Estimates, from a fitted model

The room-temperature ML-estimated thermal conductivity k of B0.019C1.017Ge0.2Si0.8 is 170 W/m·K.

The room-temperature ML-estimated thermal conductivity k of SrGa2GeSe6 [R3] is 0.68 W/m·K.

The room-temperature ML-estimated thermal conductivity k of Hg8Bi2Se8S3 is 0.47 W/m·K.